compound, symmetry, case, theory, result
monoclinic Pb5O2I6, C2/m, -, ML-r²SCAN+rVV10 and r²SCAN, hole polaron mass 2.08 m_e
orthorhombic AlRuMo2, Immm, "neutral Mo vacancy (V_Mo), Mo-rich", ML-DFT-r2SCAN, unrelaxed formation energy 2.96 eV
cubic Sc12Ni4Sr, Im-3, -, ML-r²SCAN+rVV10, wavelength (dip in reflectance) 539 nm
orthorhombic Co6Mn2Si7Ge, F222, -, ML-DFT-r2SCAN, vibrational free energy (100 K) 49.8 meV/atom
orthorhombic AgY2B2, Cmmm, -, ML-DFT-r2SCAN, reflectance (550 nm) 35.3 %
orthorhombic ZnRuFeMo, Cmcm, -, ML-DFT-r2SCAN, vibrational free energy (200 K) 14.2 meV/atom
orthorhombic Pt3Ta2Se8, Pbam, "neutral Ta vacancy (V_Ta), Ta-rich", ML-DFT-r2SCAN, change of net moment 0.95 μB
tetragonal Pt2AgInZr4, P4/mmm, -, ML-DFT-r2SCAN, sunlight absorbed by an opaque piece 42.3 %